ML estimates for real and hypothetical materials (not simulated directly)

Compound, Symmetry, Theory, Position of the lowest plasmon resonance [eV]
Mg4AlCu, Cm, ML-r²SCAN, 12
orthorhombic AgMg5V6, "Cmmm, #65", ML-r²SCAN, 14
hexagonal CaGa2Pd4Y, "P-6m2, #187", ML-r²SCAN, 12
tetragonal Ga2Ni9Rh, "P4/mmm, #123", ML-r²SCAN, 14
hexagonal Au3Ga, "P-6m2, #187", ML-r²SCAN, 11
orthorhombic AgLa2Sn3, "Fmmm, #69", ML-r²SCAN, 12
orthorhombic Cu3FePt2, "Cmmm, #65", ML-r²SCAN, 19
cubic NSe6Zn2, "Fm-3m, #225", ML-r²SCAN, 7
Ag3Ge2, Pmma, ML-r²SCAN, 12
monoclinic AuIn5, "C2/m, #12", ML-r²SCAN, 11
rhombohedral In2Ru3Ta2, "R-3m, #166", ML-r²SCAN, 14
monoclinic Ba2GaNi2, "C2/m, #12", ML-r²SCAN, 9
tetragonal Cu2GeLaSe4, "I-42m, #121", ML-r2SCAN+rVV10, 14
orthorhombic AuSi2, "Fmmm, #69", ML-r2SCAN+rVV10, 17
tetragonal BiLaNbO6, "P-4m2, #115", ML-r²SCAN, 1
rhombohedral Ag2BaSe9YZr3, "R3m, #160", ML-r2SCAN+rVV10, 1
orthorhombic AlCuS4Sb, "Imma, #74", ML-r²SCAN, 10
tetragonal AgAl4Ca2Si3, "P-4m2, #115", ML-r²SCAN, 14
monoclinic AuPd3Zn8, "C2/m, #12", ML-r²SCAN, 12
rhombohedral Ag7AuHo8Se8, "R32, #155", ML-r²SCAN, 14
trigonal Ag8Ge3Mg6Nb12Sn, "P-3m1, #164", ML-r²SCAN, 16
tetragonal CaLaPdRh, "I4/m, #87", ML-r²SCAN, 10
tetragonal GaIr3Sc4, "P4/mmm, #123", ML-r²SCAN, 13
tetragonal CuNSbSr2, "P4/mmm, #123", ML-r²SCAN, 5